Surrogate-model predictions

We ran ML-r2SCAN+rVV10 on ZrIr3(111)/W5Si3(110) and found that its work of separation is 5.13 J/m2. When Ti2AlN(0001)/Ti3Ge(101) is calculated with ML-r2SCAN+rVV10, the work of separation is 4.06 J/m2. When AuSn4(010)/AgAlTe2(101) is calculated with ML-r2SCAN+rVV10 (remark: this method failed a lab check: work of separation), the work of separation is 0.46 J/m2. We ran ML-r2SCAN+rVV10 on ScPd3(111)/ScB2(0001) and found that its work of separation is 4.6 J/m2.